cuprite Cu2O (111)/cubic Cu3NbSe4 (110) / ML-r2SCAN+rVV10 / interface dipole: 0.42 eV